Estimated by a model fitted to DFT

Formula, Method, Remark, Work of separation [J/m²]
monoclinic ZrSe3(001) grown on rhombohedral NaLuS2(10-14), ML-r²SCAN+rVV10, -, 0.42
trigonal TiTe2(0001) grown on monoclinic Ni3Sn4(100), ML-r²SCAN+rVV10, -, 1.18
Nb(110)/matlockite-structured BiOCl(001), ML-r²SCAN+rVV10, this method failed a lab check: a work of adhesion's change between two substrates, 1.2
rhombohedral RbLuO2(0001) grown on cubic Ge(111), ML-r²SCAN+rVV10, -, 0.42
rhombohedral KNdS2(10-14) grown on orthorhombic SiSe2(010), ML-r²SCAN+rVV10, -, 0.27
tetragonal InPS4(100) grown on monoclinic CaGa4O7(100), ML-r²SCAN+rVV10, -, 1.08
cubic HfN(100) grown on tetragonal CoSn2(101), ML-r²SCAN+rVV10, -, 1.85
I41/a CaWO4(001) on Fm-3m Cs2PbCl6(100), ML-r²SCAN+rVV10, -, 0.21
rock-salt MgO(100) grown on cubic PtP2(100), ML-r²SCAN+rVV10, -, 0.63
Mg(0001) on BaF2(111) (fluorite structure), ML-r²SCAN+rVV10, this method failed a lab check: a work of adhesion's change between two substrates, 0.38
wurtz-stannite AgCd2GaS4(100) grown on cubic PbSe(100), ML-r²SCAN+rVV10, -, 0.46
NaCl-type ThSe(100) grown on L12 ThRh3(110), ML-r²SCAN+rVV10, -, 3.45